At the ML-r2SCAN with hybrid band edges level, a-Lu0.7B0.3O1.5/4H-SiC (remark: a learned potential made the glass; this method failed a lab check) shows a conduction band offset (insulator relative to the semiconductor) of 0.80 eV.